Surrogate-model predictions

monoclinic HfO2 (space group P21/c, No. 14), N interstitial adjacent to a substitutional Ba impurity at the Hf site
functional: ML-HSE
E_b for Ba_Hf′′ + N_i^• → (Ba_Hf-N_i)′ (energy cost of separating the pair): 1.45 eV

anatase TiO2, substitutional Re impurity at the Ti site adjacent to a substitutional Ba impurity at the Ti site
functional: ML-HSE
E_b for Ba_Ti′′ + Re_Ti^• → (Ba_Ti-Re_Ti)′ (energy cost of separating the pair): 0.21 eV

hexagonal GaN, substitutional Ca impurity at the Ga site adjacent to a substitutional Ag impurity at the Ga site
functional: estimated HSE
E_b for Fermi energy at the valence band edge (energy cost of separating the pair): 0.51 eV

ordered Hf0.5Zr0.5O2 (space group Pc, No. 7), substitutional W impurity at the Hf site adjacent to a substitutional Sc impurity at the Zr site, ordered alloy
functional: ML-estimated HSE
E_b for Sc_Zr′ + W_Hf′′′′ → (Sc_Zr-W_Hf)′′′′′ (energy cost of separating the pair): -0.36 eV

3C-SiC (space group F-43m), Ga on C's site next to interstitial Ni
functional: ML-predicted HSE
E_b for Fermi energy at mid-gap (energy cost of separating the pair): 0.99 eV

rhombohedral LaAlO3 (space group R-3c), Mg on Al's site next to Ti on Al's site
functional: surrogate HSE
E_b for Mg_Al^× + Ti_Al^• → (Mg_Al-Ti_Al)^• (energy cost of separating the pair): 0.15 eV

beta-Si3N4, H interstitial adjacent to a substitutional Ba impurity at the Si site
functional: ML-HSE
E_b for Ba_Si′′ + H_i′ → (Ba_Si-H_i)′′′ (energy cost of separating the pair): -0.64 eV

α-Al2O3, Fe interstitial adjacent to a substitutional Ca impurity at the Al site
functional: ML-predicted HSE
E_b for Ca_Al′ + Fe_i^× → (Ca_Al-Fe_i)′ (energy cost of separating the pair): 0.33 eV